Surrogate-model predictions

{"formula": "monoclinic hafnium dioxide", "case": "nearest-neighbor Mg_Hf–Be_Hf pair", "xc": "estimated DFT-HSE06", "remark": "shallow levels aren't counted", "ε(2-/1-) − Ev [eV]": 1.59}
{"formula": "wurtzite gallium(III) nitride", "sg": "P6₃mc, hexagonal", "case": "nearest-neighbor La_Ga–Ba_Ga pair", "xc": "surrogate DFT-HSE06", "remark": "shallow levels aren't counted", "acceptor ionization energy (1-/0) [eV]": 1.11}